| crystal | theory | remark | result |
|---|---|---|---|
| LaAl0.5Y0.5O3/LaScO3 interface on SrTiO3(001) | an ML model of a dielectric-dependent hybrid with spin–orbit coupling | this method failed a lab check | valence band step from LaScO3 to LaAl0.5Y0.5O3 -0.16 eV |
| KTaO3/CaZrO3 interface on K0.5Na0.5Ta0.25Nb0.75O3(001) | an ML model of a dielectric-dependent hybrid with spin–orbit coupling | this method failed a lab check | valence band step from CaZrO3 to KTaO3 0.18 eV |
| La0.5Bi0.5InO3/Sr0.5Pb0.5SnO3 on K0.5Ag0.5TaO3(001) | an ML model of a dielectric-dependent hybrid with spin–orbit coupling | this method failed a lab check | valence band step from Sr0.5Pb0.5SnO3 to La0.5Bi0.5InO3 0.36 eV |
| NaTaO3/KTaO3 on SrSnO3(001) | an ML model of a dielectric-dependent hybrid with spin–orbit coupling | this method failed a lab check | valence band step from KTaO3 to NaTaO3 -0.01 eV |
| LaAlO3/AgSbO3 on LSAT(001) | an ML model of a dielectric-dependent hybrid with spin–orbit coupling | this method failed a lab check | valence band step from AgSbO3 to LaAlO3 -0.67 eV |
| β-Al0.25Ga1.75O3/β-Ga2O3 on β-AlIn0.5Ga0.5O3(010) | an ML model of a dielectric-dependent hybrid with spin–orbit coupling | this method failed a lab check | valence band step from β-Ga2O3 to β-Al0.25Ga1.75O3 0.03 eV |
| BiAl0.75Lu0.25O3/KNbO3 on KTaO3(001) | an ML model of a dielectric-dependent hybrid with spin–orbit coupling | this method failed a lab check | valence band step from KNbO3 to BiAl0.75Lu0.25O3 0.35 eV |
| KNbO3/K0.5Na0.5Ta0.25Nb0.75O3 interface on KTaO3(001) | an ML model of a dielectric-dependent hybrid with spin–orbit coupling | this method failed a lab check | valence band step from K0.5Na0.5Ta0.25Nb0.75O3 to KNbO3 0.02 eV |
| β-(Al0.375Ga0.625)2O3/β-Al0.5In0.25Ga1.25O3 interface on β-Al0.25Ga1.75O3(010) | an ML model of a dielectric-dependent hybrid with spin–orbit coupling | this method failed a lab check | valence band step from β-Al0.5In0.25Ga1.25O3 to β-Al0.75Ga1.25O3 -0.09 eV |
| LaAl0.75Y0.25O3/LaScO3 interface on SrHf0.5Ti0.5O3(001) | an ML model of a dielectric-dependent hybrid with spin–orbit coupling | this method failed a lab check | valence band step from LaScO3 to LaAl0.75Y0.25O3 0.00 eV |
| β-Al0.5Ga1.5O3/β-Al1.25Ga0.75O3 on β-Ga2O3(001) | an ML model of a dielectric-dependent hybrid with spin–orbit coupling | this method failed a lab check | valence band step from β-Al1.25Ga0.75O3 to β-Al0.5Ga1.5O3 0.21 eV |
| Y0.5Bi0.5ScO3/SrSnO3 interface on SrTiO3(001) | an ML model of a dielectric-dependent hybrid with spin–orbit coupling | this method failed a lab check | valence band step from SrSnO3 to Y0.5Bi0.5ScO3 1.82 eV |